These calculated values have been blurred a little, so none is exact

formula & space group & system & functional & remark & result \\
\hline
Sc2O3 & - & Sn substituting Sc and migrating via a Sc vacancy with charge -2, bixbyite & approximate r2SCAN & - & hopping barrier for long-range diffusion (in all three dimensions) 2.74 eV \\
diamond-cubic Ge & Fd-3m & complex of the In_Ge substitutional defect and Al substituting for Ge at nearest-neighbour separation & approximate HSE06 & - & reaction energy gain for Al_Ge(-1) + In_Ge(-1) + h⁺ → Al_Ge–In_Ge(-1) -0.32 eV \\
monoclinic HfO2 & - & niobium at a hafnium site paired with a N_i interstitial & approximate HSE06 & Nb_Hf–N_i(-2) can rearrange into a lower defect; Nb_Hf–N_i(-3) can rearrange into a lower defect; Nb_Hf–N_i can rearrange into a lower defect & thermodynamic charge transition level (-2/-3) from the valence band 5.03 eV \\
zinc-blende GaAs & F-43m & C_As substitutional defect adjacent to substitutional N on the As site & approximate HSE06 & - & binding energy with pair and constituents neutral -0.4 eV \\
wurtzite ZnO & - & Mg_Zn-Sn_Zn complex & approximate HSE06 & - & neutral binding energy -0.24 eV \\
wurtzite GaN & - & As on N's site next to Mg on Ga's site & approximate HSE06 & As_N–Mg_Ga can rearrange into a lower defect & energy of the 0/-1 transition above the valence band top 1.21 eV \\
HfZrO4 & Pc & Sr_Hf substitution next to a H_i interstitial, an ordered alloy & approximate HSE06 & the host may rearrange around Sr_Hf–H_i(+1) & E(+1/-1) − E_VBM 1.42 eV \\
zinc-blende InP & - & nearest-neighbour pair of one P atom in place of a host In atom and Sn occupying one In site & approximate HSE06 & - & association energy for P_In(+2) + Sn_In(+1) → P_In–Sn_In(+3) -0.84 eV \\
wurtzite AlN & P63mc & nearest-neighbor pair of a H atom at an interstitial site and a Li atom occupying an Al site & approximate HSE06 & - & pair binding energy (Li_Al(0) + H_i(+1) → Li_Al–H_i(+1)) 1.74 eV \\
h-BN & P63/mmc & B at a site normally held by N and the Mg_B substitutional defect on neighbouring sites & approximate HSE06 & - & transition level above valence band (+2/+1) 2.36 eV \\
β-Ga2O3 & - & C on O's site next to C on O's site & approximate HSE06 & - & binding energy for C_O(-1) + C_O(-1) → C_O–C_O(-2) 2.96 eV \\
α-Al2O3 & - & Hf_Al-Hf_Al pair & approximate HSE06 & - & transition level above valence band (-1/-2) 7.45 eV \\
4H-SiC & - & B substituting for Si next to Cl on the C site & approximate HSE06 & - & binding energy (positive if they attract) (B_Si(-1) + Cl_C(+1) → B_Si–Cl_C(0)) 2.14 eV \\
baddeleyite (ZrO2) & - & 1NN complex of the Mg-on-Zr substitution with Sc substituting for Zr & approximate HSE06 & - & ε(-1/-3) referenced to the valence band edge 1.65 eV \\
silicon & - & Cr interstitial next to Au substituting for Si & approximate HSE06 & - & binding energy (positive if they attract) (between neutral defects) 1.65 eV \\
beta-Si3N4 & - & interstitial H in the first coordination shell of interstitial O & approximate HSE06 & - & complex binding energy, H_i(+1) + O_i(0) → H_i–O_i(+1) 0.12 eV \\